Surrogate-model predictions

| crystal | system | theory | remark | result |
|---|---|---|---|---|
| low quartz (SiO2) | Nb on the Si sublattice next to Nb at a site normally held by Si | ML-estimated HSE06 | shallow levels aren't counted | thermodynamic +2/+1 level above the valence band 3.23 eV |
| sapphire (aluminum(III) oxide) | complex of an aluminum vacancy defect and vanadium in an interstitial position | surrogate HSE06 | - | pair binding energy (positive if bound) for neutral defects 12.65 eV |